According to ML-r2SCAN meta-GGA, Gd8O8Sn3 [No. 12] has a volume of 19 Å³/atom.
At the ML-r²SCAN+rVV10 level, Rh(001) on NbC(001) (rock salt structure) shows a spacing of 1.8 Å.
According to ML-r²SCAN+rVV10, CuGaO2 (01-12) (R-3m) on a K2MgH4 (001) (I4/mmm) substrate has a shortest distance across of 1.8 Å.
At the ML-r²SCAN+rVV10 level, Ge2La13PPt2Zn10 [No. 156] shows a unscreened plasma energy of free electrons of 1.6 eV.
According to ML-r²SCAN+rVV10 and HSE06, BaBi5O9 [No. 1] has a strongest infrared line of 319 cm-1.
According to ML-r²SCAN+rVV10 shifted to the HSE06 gap, Cl4I3STe3 [No. 156] has a refractive index at 589 nm (along c) of 3.3.
According to ML-r2SCAN meta-GGA, B6Cu5Mg3Rh6Zr [No. 8] has a bulk over shear modulus of 2.3.
According to ML-r2SCAN meta-GGA, Rh2GeP [P31m] has a daylight through a 10 nm film of 22 %.
According to ML-r2SCAN meta-GGA, AsEr5Si2 [No. 140] has an interband ε2 (1 eV) of 22.
At the ML-r²SCAN+U level, MgMn2O8P2 [No. 14] shows a lead of parallel spins over the best other order of -7 meV per magnetic atom.
According to ML-r2SCAN meta-GGA, Al2LuNi [No. 63] has a permittivity at 633 nm (ε1) of -2.
At the ML-r2SCAN meta-GGA level, As2Sn2Ti5 [No. 64] shows a sunlight absorbed by an opaque piece of 47 %.
According to ML-r²SCAN+rVV10, K2S6SnTl6 [No. 148] has a hole mass (in the ab plane) of 1.0 m_e.
At the ML-r²SCAN+rVV10 level, P63/mmc MnAs(10-10) on P63/mcm Zr5Al3C(10-10) shows a contact potential of 0.3 eV.
According to ML-r²SCAN+rVV10, CuMg4O5 [No. 87] has a largest atomic moment of 0.6 μB.
According to ML-r2SCAN meta-GGA, B3DyV [No. 63] has a permittivity at 633 nm (ε1) of 4.